# Machine-learning estimates for possibly hypothetical materials

ML-r²SCAN predicts that RbMo3Te3 (P63/m, no. 176) has a reflectance (λ = 450 nm) of 42.4 %. ML-r2SCAN+rVV10 predicts that NaSc(SO4)2 (C2/m, no. 12) has a Young modulus of 68 GPa. ML-HSE06 predicts that As3P3Os4Se2 (P-43n) has a predicted direct band gap of 1.33 eV. ML-r²SCAN gives LaGdCu2Se2Te2 (P4mm, no. 99) an effective hole mass parallel to the ab plane of 0.41 m0.